At the ML-r2SCAN+rVV10, from the Fermi surface level, Cu₃In₂Sb in P6₃/mmc shows a direction-averaged plasma frequency of 6.3 eV.

At the ML-r²SCAN level, Na(O₂)F in C222₁ (remark: without LO-TO splitting) shows a highest Γ-point phonon frequency of 1291 cm⁻¹.